# Surrogate-model predictions for possibly hypothetical materials (not calculations)

With ML-r2SCAN with HSE06's shift, we obtain for glassy barium germanium oxide (Ge/(Ba+Ge) = 0.32) (remark: a learned potential made the glass; this method failed a lab check) a predicted optical band gap E_g from the Tauc plot of 4.4 eV.
Calculations on glassy aluminum lithium titanium oxide (Li/(Al+Li+Ti) = 0.21, Ti/(Al+Li+Ti) = 0.09) with ML-r2SCAN with HSE06's shift (remark: a learned potential made the glass; this method failed a lab check) yield a predicted optical band gap E_g from the Tauc plot of 4.5 eV.
With ML-r2SCAN with HSE06's shift, we obtain for amorphous Nb54La39Ba7 oxide (remark: a learned potential made the glass; this method failed a lab check) a predicted optical band gap E_g from the Tauc plot of 4.6 eV.
Calculations on glassy silicon phosphorus potassium oxide (P/(Si+P+K) = 0.24, K/(Si+P+K) = 0.05) with ML-r2SCAN with HSE06's shift (remark: a learned potential made the glass; this method failed a lab check) yield a predicted optical band gap E_g from the Tauc plot of 7.6 eV.
Calculations on amorphous P52Zr28Sc20 oxide with ML-r2SCAN with HSE06's shift (remark: a learned potential made the glass; this method failed a lab check) yield a predicted optical band gap E_g from the Tauc plot of 5.8 eV.
With ML-r2SCAN with HSE06's shift, we obtain for glassy Sb-Si-Te (32 at.% Si and 32 at.% Te, balance Sb) (remark: a learned potential made the glass; this method failed a lab check) a predicted optical band gap E_g from the Tauc plot of 0.5 eV.
Calculations on glassy yttrium silicon oxide (Si/(Y+Si) = 0.48) with ML-r2SCAN with HSE06's shift (remark: a learned potential made the glass; this method failed a lab check) yield a predicted optical band gap E_g from the Tauc plot of 6.2 eV.
Calculations on glassy silicon potassium sodium oxide (Si0.76K0.18Na0.06O1.64) with ML-r2SCAN with HSE06's shift (remark: a learned potential made the glass; this method failed a lab check) yield a predicted optical band gap E_g from the Tauc plot of 6.5 eV.
With ML-r2SCAN with HSE06's shift, we obtain for glassy barium silicon sodium oxide (Si/(Ba+Si+Na) = 0.31, Na/(Ba+Si+Na) = 0.08) (remark: a learned potential made the glass; this method failed a lab check) a predicted optical band gap E_g from the Tauc plot of 4.9 eV.
With ML-r2SCAN with HSE06's shift, we obtain for amorphous W69Co16Si15 oxide (remark: a learned potential made the glass; this method failed a lab check) a predicted optical band gap E_g from the Tauc plot of 4.1 eV.
Calculations on amorphous Te81Si19 oxide with ML-r2SCAN with HSE06's shift (remark: a learned potential made the glass; this method failed a lab check) yield a predicted optical band gap E_g from the Tauc plot of 3.6 eV.
With ML-r2SCAN with HSE06's shift, we obtain for glassy AlSiYON (23.9 at.% Al, 13.8 at.% Si, 4.2 at.% Y, 34.9 at.% O and 23.2 at.% N) (remark: a learned potential made the glass; this method failed a lab check) a predicted optical band gap E_g from the Tauc plot of 4.8 eV.
With ML-r2SCAN with HSE06's shift, we obtain for glassy AlBSiON (26 at.% Al, 7.3 at.% B, 7.3 at.% Si, 49.3 at.% O and 10.1 at.% N) (remark: a learned potential made the glass; this method failed a lab check) a predicted optical band gap E_g from the Tauc plot of 5.6 eV.
With ML-r2SCAN with HSE06's shift, we obtain for glassy silicon aluminum niobium oxide (Al/(Si+Al+Nb) = 0.17, Nb/(Si+Al+Nb) = 0.12) (remark: a learned potential made the glass; this method failed a lab check) a predicted optical band gap E_g from the Tauc plot of 4.8 eV.
With ML-r2SCAN with HSE06's shift, we obtain for glassy S-Al (11 at.% Al, balance S) (remark: a learned potential made the glass; this method failed a lab check) a predicted optical band gap E_g from the Tauc plot of 2.3 eV.
Calculations on glassy aluminum niobium silicon strontium oxide (Nb/(Al+Nb+Si+Sr) = 0.27, Si/(Al+Nb+Si+Sr) = 0.22, Sr/(Al+Nb+Si+Sr) = 0.05) with ML-r2SCAN with HSE06's shift (remark: a learned potential made the glass; this method failed a lab check) yield a predicted optical band gap E_g from the Tauc plot of 4.6 eV.